These calculated values have been blurred a little, so none is exact.

Approximate HSE06 predicts the binding energy (positive if they attract) (Ge_Al(+1) + H_i(-1) → Ge_Al–H_i(0)) for the Ge-H pair (Ge<sub>Al</sub>–H<sub>i</sub>) in w-aluminum nitride to be 0.48 eV.
The approximate HSE06 number for the binding energy (positive if they attract) (Cl_S(+1) + O_S(0) → Cl_S–O_S(+1)) of the Cl-O pair (Cl<sub>S</sub>–O<sub>S</sub>) in molybdenite (molybdenum disulfide) (P6<sub>3</sub>/mmc, No. 194) is 0.1 eV.
For the Mg-Sc pair (Mg<sub>Ti</sub>–Sc<sub>Ti</sub>) in antiferrodistortive strontium titanate (remark: sensitive to the host's soft mode; the perfect host can distort, which the reference lacks), the binding energy (positive if they attract) (Fermi level at the conduction band's bottom) at the approximate HSE06 level of theory is about -0.3 eV.
The binding energy (positive if they attract) (Fermi level at mid-gap) for the Ga-N pair (Ga<sub>Ge</sub>–N<sub>Ge</sub>) in diamond-cubic germanium (Fd-3m, No. 227), according to approximate HSE06, is about 0.91 eV.
For a system consisting of Ge on Si's site next to vanadium (V, which isn't a vacancy) on Si's site in 4H-SiC (P63mc), the approximate r2SCAN binding energy (positive if they attract) (Ge_Si(0) + vanadium_Si(+1) → Ge_Si–vanadium_Si(+1)) is about -0.06 eV.
The binding energy (positive if they attract) (Fermi level at the valence band's top) for the Ge-vacancy pair (Ge<sub>Ga</sub>–v<sub>N</sub>) in wurtzite gallium nitride, according to approximate HSE06, is about -1.45 eV.
The approximate HSE06 binding energy (positive if they attract) (Fermi level at the valence band's top) for Be on B's site next to a vacancy of As in cubic BAs (F-43m) (remark: Be_B–v_As can rearrange into a lower defect; v_As(+1) can rearrange into a lower defect) is 1.68 eV.
As for the Ge-Hf pair (Ge<sub>La</sub>–Hf<sub>La</sub>) in hexagonal lanthanum oxide (P-3m1, No. 164), the binding energy (positive if they attract) (Ge_La(+1) + Hf_La(+1) → Ge_La–Hf_La(+2)) with approximate PBE0 comes out at 0.3 eV.
Turning to B on Si's site next to C on Si's site in diamond cubic Si (Fd-3m), the approximate HSE06 binding energy (positive if they attract) (Fermi level at mid-gap) amounts to about -1.16 eV.
Property: binding energy (positive if they attract) (Cl_O(+3) + Sc_Zr(+1) → Cl_O–Sc_Zr(+4)); system: the Cl-Sc pair (Cl<sub>O</sub>–Sc<sub>Zr</sub>) in monoclinic zirconia (P2<sub>1</sub>/c, No. 14) (remark: the host may rearrange around Cl_O–Sc_Zr(+4); the host may rearrange around Cl_O(+3); the host may rearrange around Sc_Zr(+1)); approximate PBE0 value: about 0.9 eV.
Note that the approximate HSE06 binding energy (positive if they attract) (Fermi level at mid-gap) for the B-vacancy pair (B<sub>Si</sub>–v<sub>N</sub>) in β-silicon nitride is 2.36 eV.
Using approximate r2SCAN, we find that the binding energy (positive if they attract) (Hf_Y(+1) + Si_Y(+2) → Hf_Y–Si_Y(+3)) for Hf on Y's site next to Si on Y's site in cubic Y2O3 (Ia-3) is about -0.6 eV.
The approximate HSE06 binding energy (positive if they attract) (Fermi level at the valence band's top) for the C-C pair (C<sub>B</sub>–C<sub>N</sub>) in h-boron nitride (P6<sub>3</sub>/mmc, No. 194) is about 0.9 eV.
The binding energy (positive if they attract) (Fermi level at mid-gap) for F on O's site next to Mg on Zr's site in monoclinic ZrO2 (P21/c), according to approximate HSE06, is 1.11 eV.
Approximate HSE06 | the C-F pair (C<sub>Ga</sub>–F<sub>i</sub>) in hexagonal gallium nitride (remark: C_Ga–F_i can rearrange into a lower defect; F_i can rearrange into a lower defect) | binding energy (positive if they attract) (Fermi level at the conduction band's bottom) | 1.44 eV
Turning to the F-Y pair (F<sub>O</sub>–Y<sub>Hf</sub>) in monoclinic hafnium oxide (remark: the host may rearrange around Y_Hf(+1)), the approximate HSE06 binding energy (positive if they attract) (Fermi level at the host's own trapped hole's level) amounts to 0.2 eV.
The approximate r2SCAN functional places the binding energy (positive if they attract) (B_Al(0) + N_i(-3) → B_Al–N_i(-3)) for the B-N pair (B<sub>Al</sub>–N<sub>i</sub>) in wurtzite aluminum nitride (P6<sub>3</sub>mc, No. 186) (remark: the host may rearrange around B_Al–N_i(-3); B_Al–N_i(-3) may not be converged) at about 2.05 eV.
